formula	theory	remark	result
rhombohedral IrF3 (10-14)/monoclinic ScTaO4 (110) heterojunction	ML-r²SCAN+rVV10 with HSE06 band edges	-	Ev(IrF3) - Ev(ScTaO4) 1.9 eV
α-BiTaO4 (010)/cubic PbTe (110) heterojunction	ML-r²SCAN+rVV10 with HSE06 band edges	-	Ev(BiTaO4) - Ev(PbTe) -2.3 eV
cubic AlAs (110)/aragonite-type LaBO3 (101) heterojunction	ML-r²SCAN+rVV10 with HSE06 band edges	-	Ev(AlAs) - Ev(LaBO3) 3.1 eV
rhombohedral CrCl3 (0001)/orthorhombic Te2SO7 (010) heterojunction	ML-r²SCAN+rVV10 with HSE06 band edges	-	Ev(CrCl3) - Ev(Te2SO7) 1.1 eV
cubic InP (100)/rhombohedral Bi2Se3 (0001) heterojunction	ML-r²SCAN+rVV10 with HSE06 band edges	-	Ev(InP) - Ev(Bi2Se3) 0.8 eV
cubic CaS (100)/hexagonal ZnO (11-20) heterojunction	ML-r²SCAN+rVV10 with HSE06 band edges	-	Ev(CaS) - Ev(ZnO) 0.8 eV
cubic ScPtSb (110)/hexagonal CrSi2 (10-10) heterojunction, lattice match 2	ML-r²SCAN+rVV10 with HSE06 band edges	-	Ev(ScPtSb) - Ev(CrSi2) 0.5 eV
monoclinic Sr2B2O5 (100)/cuprite Cu2O (110) heterojunction	ML-r²SCAN+rVV10 with HSE06 band edges	-	Ev(Sr2B2O5) - Ev(Cu2O) -2.5 eV
orthorhombic RuP2 (010)/cubic KCl (110) heterojunction	ML-r²SCAN+rVV10 with HSE06 band edges	-	Ev(RuP2) - Ev(KCl) 2.4 eV
orthorhombic SrHfO3 (010)/stannite Ag2ZnSnS4 (001) heterojunction	ML-r²SCAN+rVV10 with HSE06 band edges	-	Ev(SrHfO3) - Ev(Ag2ZnSnS4) -1.3 eV
orthorhombic NiFe2O4 (100) [spinel (110)]/rhombohedral LaAlO3 (10-14) heterojunction	ML-r²SCAN+rVV10 with HSE06 band edges	-	Ev(NiFe2O4) - Ev(LaAlO3) 1.3 eV
cubic PbS (100)/orthorhombic GeAsSe (001) heterojunction	ML-r²SCAN+rVV10 with HSE06 band edges	-	Ev(PbS) - Ev(GeAsSe) 1.6 eV
Fm-3m LiF(100) on Immm CsS(101), fit 2	ML-r²SCAN+rVV10 with HSE06 band edges	-	Ev(LiF) - Ev(CsS) -5.5 eV
I4/mmm BaO2(110) on Pm-3m BaSnO3(100)	ML-r²SCAN+rVV10 with HSE06 band edges	-	Ev(BaO2) - Ev(BaSnO3) 0.7 eV
fluorite CaF2 (111)/tetragonal Nd2O2Te (101) heterojunction	ML-r²SCAN+rVV10 with HSE06 band edges	4f levels left out	Ev(CaF2) - Ev(Nd2O2Te) -6.4 eV
cubic CeO2 (111)/cubic GaSb (110) heterojunction	ML-r²SCAN+rVV10 with HSE06 band edges	-	Ev(CeO2) - Ev(GaSb) -2.7 eV